formula  space group  system  functional  remark  result
dilithium tetraborate  No. 2  -  ML-r2SCAN shifted to the HSE06 gap  -  direct-transition absorption coefficient α(589 nm) 0 per μm
Mo2Rh5Pd  No. 38  -  ML-r2SCAN  -  stiffness coefficient c11 484 GPa
Sr2FeBi2WO9  No. 26  -  ML-r2SCAN+U shifted to the HSE06 gap  -  RI at 589 nm (along c) 2.4
La4InAl3  P4/mmm  -  ML-r2SCAN  -  stiffness coefficient c13 44 GPa
Sc2Ir2ZnAl  No. 72  -  ML-r2SCAN  -  K/G 3.7
Na2Hg3S4  No. 72  -  ML-r2SCAN+rVV10  -  predicted volume deformation potential of the band gap aV 0.0 eV
SrHfFe2Sn2  No. 164  -  ML-r2SCAN  -  VLT (10 nm film) 31 %
MgPd2C2F14  No. 148  -  ML-r2SCAN  -  ν 0.21
NaBePS4  I-4  at 300 K  ML-r2SCAN  -  ρc_v 1.6 MJ/(m³ K)
WCoPt2  No. 139  -  ML-r2SCAN  -  percentage of solar radiation absorbed by an opaque slab 39 %
Hf2Ni12P7  Cm  -  ML-r2SCAN  -  imaginary part of the dielectric constant due to interband transitions at 0.75 eV 51
(001)-oriented Cu3Au2Ga surface  No. 65  -  ML-r2SCAN  -  mean in-plane tensile surface stress 1.6 N/m
TaPO5  No. 46  -  ML-r2SCAN  -  cohesive energy 6.4 eV per atom
C (0001) (graphite structure)/Fe (110) interface  -  -  ML-r2SCAN+rVV10  this method failed a lab check  W_adh (upper limit 2 × metal surface energy) 0.7 J/m^2
YAg8  No. 139  -  ML-r2SCAN  -  imaginary part of the dielectric constant due to interband transitions at 5 eV 5.1
SrScBO4  I222  -  ML-HSEsol  -  mean atomic volume 12 Å3/atom
Ba2YAlO5  P21/c  (011) surface, from the bulk band edges  ML-r2SCAN  -  electron affinity -0.2 eV
CrTi3Se6  No. 148  -  ML-r2SCAN  -  magnetization M 0.30 μB/atom
Na8SnO6  No. 71  -  ML-r2SCAN shifted to the HSE06 gap  -  direct-transition absorption coefficient α(589 nm) 0 per μm
Hf2Sc5InS13  No. 15  -  ML-r2SCAN+SOC  -  CB spin-splitting coefficient α 0.000 eV Å
Co8H8N2O3  No. 2  -  ML-r2SCAN+rVV10  -  transverse sound velocity 2.6 km s⁻¹
LaRhSe  No. 156  -  ML-r2SCAN  -  elastic modulus (E) 76 GPa
Cu2Ga3Te6  No. 156  -  ML-r2SCAN+rVV10  -  DOS at the Fermi level 0.25 per eV per atom
Y2NiCuC  No. 123  -  ML-r2SCAN  -  spectral extent of optical hyperbolicity 0.00 eV
Te2B  No. 141  -  ML-r2SCAN  -  DOS(EF) 0.27 per eV per atom
RhGaY4S8  No. 216  -  ML-HSE06  -  n_max − n_min 0.00
Zr2Li12P7  No. 174  -  ML-r2SCAN  -  average interband dielectric loss factor ε″ over the 800–2500 nm band 4
BaCe2InPN6  No. 2  -  ML-r2SCAN  -  splitting between the lowest and second-lowest conduction bands 0.0 eV
SrZnMnF6  No. 149  -  ML-r2SCAN+U shifted to the HSE06 gap  -  limiting efficiency of a 0.5-micrometre-thick solar cell based on the direct absorption spectrum 0 %
Ra8Ga14Si2S2O31  No. 8  -  ML-r2SCAN  -  mean atomic volume 17 Å3/atom
film of ScGe (010) (Cmcm) on Ba2ZnN2 (001) (I4/mmm)  -  -  ML-r2SCAN+rVV10 with HSE06 band edges  this method failed a lab check  p-type SBH 1.1 eV
Sr4SbAsO  No. 107  -  ML-r2SCAN  -  maximum ωLO(Γ) 369 1/cm